Values estimated by a neural network:

ML-r²SCAN+rVV10 run on amorphous Y-H (43 at.% H, balance Y, 1.818 g/cm3) (remark: a learned potential made the glass) finished: mean bond length = 2.67 Å